Surrogate-model predictions

Compound	Method	Remark	Work of separation [J/m²]
TaNi₃(010) (Pmmn)/CaCd₂As₂(0001) (P-3m1) stack	estimated r2SCAN+rVV10	this method failed a lab check: work of separation	2.41
PtSb(10-11) (P6₃/mmc)/AgInS₂(110) (I-42d) stack	estimated r2SCAN+rVV10	this method failed a lab check: work of separation	1.1
BaMoO₄(001) (I4₁/a)/LaAlO₃(01-12) (R-3c) stack	estimated r2SCAN+rVV10	-	1.01
LuMg(100) (Pm-3m)/CaMoO₄(101) (I4₁/a) stack	estimated r2SCAN+rVV10	this method failed a lab check: work of separation	2.33
Sb₂Se₃(100) (Pnma)/CuInSe₂(110) (I-42d) stack	estimated r2SCAN+rVV10	-	0.32
Ni₃S₂(01-12) (R32)/P(010) (Cmce) stack	estimated r2SCAN+rVV10	this method failed a lab check: work of separation	2
Fm-3m Au(111) on I4/mmm Bi2O2Se(101)	estimated r2SCAN+rVV10	this method failed a lab check: work of separation	0.7
YSi₂(001) (I4₁/amd)/VB₂(10-11) (P6/mmm) stack	estimated r2SCAN+rVV10	-	2.49
ScNi₂(111) (Fd-3m)/Ti₅Al₂C₃(0001) (R-3m) stack	estimated r2SCAN+rVV10	-	4.76
Fm-3m RbBr(100) on P63/mmc CaIn2P2(0001)	estimated r2SCAN+rVV10	-	0.42
TiSi(001) (FeB structure) covered by CuZn(110)	estimated r2SCAN+rVV10	this method has passed no lab check, and failed one on pairs that react	2.74
SrTl(111) (Pm-3m)/MoS₂(0001) (R3m) stack	estimated r2SCAN+rVV10	this method failed a lab check: work of separation	1.13